Machine-learning estimates, not calculations

[surrogate r2SCAN+rVV10] film of InP(110) [F-43m] on NaInSe₂(10-14) [R-3m]: ideal work of separation = 0.61 J/m^2
[surrogate r2SCAN+rVV10] P-3m1 Sb2Te(0001) on P-3m1 ZrSe2(0001) (remark: this method failed a lab check: work of separation): ideal work of separation = 0.28 J/m^2
[surrogate r2SCAN+rVV10] Pm-3m TaIr3(100) on P213 RhSi(100): ideal work of separation = 4.16 J/m^2
[surrogate r2SCAN+rVV10] film of IrGe₄(0001) [P3₁21] on Hf(0001) [P6₃/mmc]: ideal work of separation = 3.98 J/m^2
[surrogate r2SCAN+rVV10] film of TaO₂(100) [P4₂/mnm] on Mo₃Ge(110) [Pm-3n]: ideal work of separation = 2.46 J/m^2
[surrogate r2SCAN+rVV10] film of SmRh(100) [Pm-3m] on PtTe(0001) [R-3m]: ideal work of separation = 2.13 J/m^2
[surrogate r2SCAN+rVV10] film of Ag(111) [Fm-3m] on Ba₂ZnN₂(001) [I4/mmm] (remark: this method failed a lab check: work of separation): ideal work of separation = 0.89 J/m^2
[surrogate r2SCAN+rVV10] film of CoSi(110) [P2₁3] on InP(100) [F-43m] (remark: this method failed a lab check: work of separation): ideal work of separation = 1.92 J/m^2
[surrogate r2SCAN+rVV10] film of YSi₂(10-10) [P6/mmm] on Ir(100) [Fm-3m]: ideal work of separation = 4.99 J/m^2
[surrogate r2SCAN+rVV10] film of RuAl(100) [Pm-3m] on Ni₃Sn₄(100) [C2/m]: ideal work of separation = 4.03 J/m^2
[surrogate r2SCAN+rVV10] F-43m NiMnSb(100) on R-3m Cs2O(10-14) (remark: this method failed a lab check: work of separation): ideal work of separation = 1.46 J/m^2
[surrogate r2SCAN+rVV10] film of HfH₂(101) [I4/mmm] on Sr₃SiO₅(100) [P4/ncc] (remark: this method failed a lab check: work of separation): ideal work of separation = 0.84 J/m^2
[surrogate r2SCAN+rVV10] film of Pt₃Ge₂(100) [Pnma] on Ta₂Si(211) [I4/mcm]: ideal work of separation = 4.07 J/m^2
[surrogate r2SCAN+rVV10] film of TaSe₃(10-1) [P2₁/m] on Hf₅Ge₃(0001) [P6₃/mcm]: ideal work of separation = 2.46 J/m^2
[surrogate r2SCAN+rVV10] film of Zr₂Ni(110) [I4/mcm] on LiRhO₂(0001) [R-3m] (remark: this method failed a lab check: work of separation): ideal work of separation = 1.65 J/m^2
[surrogate r2SCAN+rVV10] film of PtGe(001) [Pnma] on NbN(10-12) [P-6m2]: ideal work of separation = 3.71 J/m^2
[surrogate r2SCAN+rVV10] film of BP(110) [F-43m] on ZrS₂(0001) [P-3m1]: ideal work of separation = 0.33 J/m^2
[surrogate r2SCAN+rVV10] film of Sr₃As₄(110) [Fdd2] on InN(11-20) [P6₃mc]: ideal work of separation = 1.39 J/m^2
[surrogate r2SCAN+rVV10] film of VN(100) [Fm-3m] on Ca₂AsI(10-14) [R-3m] (remark: this method failed a lab check: work of separation): ideal work of separation = 0.85 J/m^2
[surrogate r2SCAN+rVV10] film of Ru(10-10) [P6₃/mmc] on TiRu(110) [Pm-3m]: ideal work of separation = 5.34 J/m^2
[surrogate r2SCAN+rVV10] film of LuIr₂(111) [Fd-3m] on SrPd₅(11-21) [P6/mmm]: ideal work of separation = 3.57 J/m^2
[surrogate r2SCAN+rVV10] film of TbAs(100) [Fm-3m] on InAs(110) [F-43m] (remark: this method failed a lab check: work of separation): ideal work of separation = 0.78 J/m^2
[surrogate r2SCAN+rVV10] film of PdGa(111) [P2₁3] on Co(110) [Fm-3m]: ideal work of separation = 3.39 J/m^2
[surrogate r2SCAN+rVV10] film of Te(10-10) [P3₁21] on MoSe₂(0001) [P6₃/mmc]: ideal work of separation = 0.29 J/m^2
[surrogate r2SCAN+rVV10] film of Ta₃Al₂C(110) [P4₁32] on Cu₂SiS₃(010) [Cc] (remark: this method failed a lab check: work of separation): ideal work of separation = 2.38 J/m^2
[surrogate r2SCAN+rVV10] film of SiO₂(101) [I-42d] on SrCaGe(100) [Pnma]: ideal work of separation = 2.17 J/m^2
[surrogate r2SCAN+rVV10] film of ZrSi₂(010) [Cmcm] on Bi₂Se₃(0001) [R-3m] (remark: this method failed a lab check: work of separation): ideal work of separation = 1.73 J/m^2
[surrogate r2SCAN+rVV10] film of LaPb₃(110) [Pm-3m] on LaNi₂(110) [Fd-3m]: ideal work of separation = 2.22 J/m^2
[surrogate r2SCAN+rVV10] interface between Hf(0001) and Ca-terminated CaZrO₃(010) (remark: this method failed a lab check: a work of adhesion's change between two substrates): ideal work of separation = 1.78 J/m^2
[surrogate r2SCAN+rVV10] Fm-3m La(110) on Fd-3m Si(100) (remark: this method failed a lab check: work of separation): ideal work of separation = 3.35 J/m^2
[surrogate r2SCAN+rVV10] P-6m2 MoC(10-10) on Pm-3m YAg(110): ideal work of separation = 3.39 J/m^2
[surrogate r2SCAN+rVV10] film of NiAs(10-10) [P6₃/mmc] on TaRu(101) [P4/mmm]: ideal work of separation = 3.24 J/m^2